Estimated by a model fitted to DFT

crystal & functional & remark & result \\
\hline
R-3m RbSmO2(0001) on P-421m AgYTe2(100) & ML-predicted r²SCAN+rVV10 & - & ideal work of separation (W$_{sep}$) 0.3 J m⁻² \\
Na(110)/LaInO$_3$(010) & ML-predicted r²SCAN+rVV10 & this method failed a lab check: a work of adhesion's change between two substrates & separation work 2.5 J m⁻² \\
Ba$_2$ZnBi$_2$(010) (Ibam)/ZrO$_2$(100) (Pca2$_1$) interface & ML-predicted r²SCAN+rVV10 & - & ideal work of separation (W$_{sep}$) 0.8 J m⁻² \\
LaH$_2$(110) (Fm$\bar{3}$m)/BaMoO$_4$(001) (I4$_1$/a) interface & ML-predicted r²SCAN+rVV10 & this method failed a lab check: work of separation & ideal work of separation (W$_{sep}$) 1 J m⁻² \\
Fm-3m LaSb(100) on Ia-3 AgSbF6(110) & ML-predicted r²SCAN+rVV10 & this method failed a lab check: work of separation & ideal work of separation (W$_{sep}$) 0.8 J m⁻² \\
Ce(001)/AlN(10$\bar{1}$0) & ML-predicted r²SCAN+rVV10 & this method failed its lab check & separation work 2.2 J m⁻² \\
I4/mcm Ta2B(101) on Fm-3m Ag(100) & ML-predicted r²SCAN+rVV10 & - & ideal work of separation (W$_{sep}$) 2.9 J m⁻² \\
YSi$_2$(001) (I4$_1$/amd)/Cu$_2$CdGeSe$_4$(001) (I$\bar{4}$2m) interface & ML-predicted r²SCAN+rVV10 & this method failed a lab check: work of separation & ideal work of separation (W$_{sep}$) 1.2 J m⁻² \\
Fm-3m ScAs(100) on Fddd TiSi2(111) & ML-predicted r²SCAN+rVV10 & - & ideal work of separation (W$_{sep}$) 1 J m⁻² \\
ZrPtGe(100) (Pnma)/ScPt(110) (Pm$\bar{3}$m) interface & ML-predicted r²SCAN+rVV10 & - & ideal work of separation (W$_{sep}$) 2.9 J m⁻² \\
Be(10$\bar{1}$1) (P6$_3$/mmc)/Zn$_2$PN$_3$(100) (Cmc2$_1$) interface & ML-predicted r²SCAN+rVV10 & this method failed a lab check: work of separation & ideal work of separation (W$_{sep}$) 1.7 J m⁻² \\
ScAl$_3$(100) (Pm$\bar{3}$m)/K$_3$As(0001) (P6$_3$/mmc) interface & ML-predicted r²SCAN+rVV10 & this method failed a lab check: work of separation & ideal work of separation (W$_{sep}$) 0.6 J m⁻² \\
C2/m Hf2Te(001) on Fm-3m Pb(100) & ML-predicted r²SCAN+rVV10 & - & ideal work of separation (W$_{sep}$) 0.9 J m⁻² \\
BaMoO$_3$(100) (Pm$\bar{3}$m)/InSb(100) (F$\bar{4}$3m) interface & ML-predicted r²SCAN+rVV10 & this method failed a lab check: work of separation & ideal work of separation (W$_{sep}$) 0.9 J m⁻² \\
Pm-3m CoGa(110) on Pm-3m SrTiO3(110) & ML-predicted r²SCAN+rVV10 & this method failed a lab check: work of separation & ideal work of separation (W$_{sep}$) 1 J m⁻² \\
HfTe$_3$(001) (P2$_1$/m)/Os(0001) (P6$_3$/mmc) interface & ML-predicted r²SCAN+rVV10 & - & ideal work of separation (W$_{sep}$) 1.8 J m⁻² \\
Ru(0001) (P6$_3$/mmc)/KMgH$_3$(110) (Pm$\bar{3}$m) interface & ML-predicted r²SCAN+rVV10 & this method failed a lab check: work of separation & ideal work of separation (W$_{sep}$) 1.9 J m⁻² \\
PbTiO$_3$(100) (P4mm)/BeTe(100) (F$\bar{4}$3m) interface & ML-predicted r²SCAN+rVV10 & - & ideal work of separation (W$_{sep}$) 2 J m⁻² \\
ScB$_{12}$(100) (Fm$\bar{3}$m)/NdPt$_2$(110) (Fd$\bar{3}$m) interface & ML-predicted r²SCAN+rVV10 & - & ideal work of separation (W$_{sep}$) 3.4 J m⁻² \\
Ir(001)/Ni$_2$B(112) & ML-predicted r²SCAN+rVV10 & this method has passed no lab check, and failed one on pairs that react & separation work 4.9 J m⁻² \\
Fm-3m TaC(100) on P3121 IrGe4(10-11) & ML-predicted r²SCAN+rVV10 & - & ideal work of separation (W$_{sep}$) 1.9 J m⁻² \\
I4/mmm Pt2Si(101) on P4132 Nb3Al2C(110) & ML-predicted r²SCAN+rVV10 & - & ideal work of separation (W$_{sep}$) 3.6 J m⁻² \\
TaN(10$\bar{1}$1) (P$\bar{6}$2m)/ZrO$_2$(110) (Fm$\bar{3}$m) interface & ML-predicted r²SCAN+rVV10 & this method failed a lab check: work of separation & ideal work of separation (W$_{sep}$) 2.2 J m⁻² \\
I4/mcm W5Si3(100) on Fm-3m InTe(100) & ML-predicted r²SCAN+rVV10 & - & ideal work of separation (W$_{sep}$) 1.7 J m⁻² \\